## amorphous As-S-Ga (40 at.% S and 16 at.% Ga, balance As)
an ML model of a learned potential results
ρ: 3.7 g/cm3

## amorphous boron silicon phosphorus oxide (Si/(B+Si+P) = 0.36, P/(B+Si+P) = 0.1)
ML-DFT (r2SCAN) results
remark: a learned potential made the glass
DC dielectric constant: 3.7

## Sr16LaSc7W8O48 (P-1)
ML-r2SCAN+U results
average electron effective mass: 1.1 m_e

## amorphous Te-In-As-Ge (22 at.% In, 20 at.% As and 4 at.% Ge, balance Te)
ML-r2SCAN with HSE06's shift results
remark: a learned potential made the glass; this method failed a lab check
estimated Tauc bandgap E<sub>g</sub>: 0.8 eV

## La<sub>2</sub>MnSe<sub>2</sub>S<sub>2</sub> (I4/mmm)
ML-DFT-PBEsol results
estimated energy band gap: 0.2 eV

## V<sub>10</sub>Cr<sub>15</sub>As<sub>3</sub>P<sub>2</sub>Se<sub>40</sub> (P-1), (001) surface plane
ML-DFT (r2SCAN) results
WF: 5.4 eV

## junction between β-(In<sub>x</sub>Ga<sub>1−x</sub>)<sub>2</sub>O<sub>3</sub> (x = 0.25) and β-(In<sub>x</sub>Ga<sub>1−x</sub>)<sub>2</sub>O<sub>3</sub> (x = 0.125) on a (010) β-Al<sub>0.5</sub>Ga<sub>1.5</sub>O<sub>3</sub> substrate
an ML model of a dielectric-dependent hybrid + SOC results
remark: this method failed a lab check
valence band discontinuity ΔE<sub>v</sub> (positive if higher in β-In<sub>0.5</sub>Ga<sub>1.5</sub>O<sub>3</sub>): 0.1 eV

## CuInSeS (Cc), Ho on Cu's site
ML-r2SCAN with HSE06 band edges results
remark: further charges may be stable; 4f levels left out
(+/0) donor level above the valence band: 1.0 eV